compound	symmetry	case	functional	specific surface energy [J m⁻²]
Sr<sub>3</sub>RhTi<sub>2</sub>O<sub>9</sub>	#164	(0001) surface plane	ML-r²SCAN	1.52
AlTa3N6	P21/m	(110) surface	ML-r²SCAN	1.09
GeMo<sub>2</sub>O<sub>6</sub>	#136	(1 0 1) surface plane	ML-r²SCAN	1.39
Cs<sub>2</sub>TeOF<sub>4</sub>	#5	(1 3 1) surface plane	ML-r²SCAN	0.16
RhGeAsP	#4	(0 0 1) surface plane	ML-r²SCAN	1.03
TiPt<sub>2</sub>Zn	#59	(1 0 0) surface plane	ML-r²SCAN	1.69
Bi<sub>4</sub>Te<sub>3</sub>	#166	(01-18) surface plane	ML-r²SCAN	0.34
CdBeSe<sub>2</sub>	#122	(1 1 0) surface plane	ML-r²SCAN+rVV10	0.56
Sc4DyI5	C2/m	(100) surface	ML-GGA-PBEsol	0.16
C<sub>12</sub>H<sub>15</sub>ClO<sub>3</sub>	#4	(1 1 -1) surface plane	ML-r²SCAN+rVV10	0.11
LaY<sub>5</sub>Cr<sub>2</sub>Si<sub>6</sub>	#139	(1 0 0) surface plane	ML-r²SCAN	1.36
Ti<sub>3</sub>PN	#63	(1 3 0) surface plane	ML-r²SCAN	1.58